Au3BaIn3(0 2 1) surface (Pmmn) / ML-r²SCAN+rVV10 / E_vac − E_F 3.67 eV
monolayer arsenene on AuAl2(111) / ML-r²SCAN+rVV10 with HSE06 band edges (remark: this method failed a lab check) / n-SBH 0.64 eV
F7Fr2GeTl (P21) / ML-r²SCAN+rVV10 / ΔH_f -2.77 eV/atom
Fe3O6Y (C2) / ML-r2SCAN / static k value 19.5
non-crystalline As6Se42Te52 / ML-r²SCAN with HSE06's shift (remark: a learned potential made the glass; this method failed a lab check) / predicted optical band gap (Tauc) 0.71 eV
amorphous Ge92Cu8 oxide / ML-r²SCAN+rVV10 (remark: a learned potential made the glass) / mass density 3.70 g cm⁻³
CaLa5Se6 (P3m1) / ML-r²SCAN+rVV10 / predicted band gap 0.00 eV
β-Al0.75In0.5Ga0.75O3/β-Al1.5In0.5O3 interface, pseudomorphic on β-InGaO3(−201) / an ML model of a dielectric-dependent hybrid + SOC (remark: this method failed a lab check) / conduction band offset of β-Al1.5In0.5O3 with respect to β-Al0.75In0.5Ga0.75O3 0.67 eV
AlO4Ta (C2/m), oxygen vacancy defect (VO) / ML-DD-RSH-CAM (remark: further charges may be stable) / E(0/-) - E_VBM 6.33 eV
TlBiO4 (Fdd2), (130) surface / ML-RPBE / E_ads(H) from RPBE -2.15 eV
ZnO/Al0.4375Ga0.5625N interface, pseudomorphic on AlN(10−10) / ML-HSE06 + SOC (remark: this method failed a lab check) / valence band offset of ZnO with respect to Al0.4375Ga0.5625N 0.46 eV
P63/mmc Co(10-10) on R-3c Al6Ge5(10-11) / ML-r²SCAN+rVV10 with HSE06 band edges (remark: this method failed a lab check) / n-SBH 0.57 eV